Estimated by a model fitted to DFT

- Cr3C2(001) (Pnma) on Ca3WO6(10-1) (P21/c): estimated r2SCAN+rVV10 (remark: this method failed a lab check: work of separation) ideal work of separation (W_sep) 2 J/m²